Compound & Symmetry & Theory & Remark & Result \\
\hline
Ca5N4F & Immm, orthorhombic & ML-r2SCAN & - & estimated bandgap 0.00 eV \\
AgNbO3/KTaO3 interface, (001) orientation, at the in-plane lattice constant of SrTiO3 & - & an ML model of a dielectric-dependent hybrid + spin-orbit coupling & this method failed a lab check & conduction band offset of KTaO3 with respect to AgNbO3 0.61 eV \\
Si22Te78 glass & - & ML-r2SCAN+D3 & a learned potential made the glass & estimated Eg (without band tails) 1.18 eV \\
Zn-doped Rh at 400 K & - & ML-r2SCAN & - & free energy change per solute atom on segregation from the bulk to grain boundaries -0.25 eV \\